Estimates for ideal, clean interfaces

{"compound": "cubic niobium nitride (100)/trirutile magnesium tantalate (100)", "method": "estimated r2SCAN+rVV10", "remark": "this method failed a lab check: work of separation", "interfacial work of separation [J m-2]": 1.54}
{"compound": "tetragonal copper indium sulfide (110)/rhombohedral RbLaO2(10-14)", "method": "estimated r2SCAN+rVV10", "interfacial work of separation [J m-2]": 0.75}